Calculated results with some random noise added

o-HfO2 (Pca21), nearest-neighbour pair of the Si-on-Hf substitution and one Al atom in place of a host Hf atom
functional: approximate HSE06
charge-neutral pair binding energy: 0.52 eV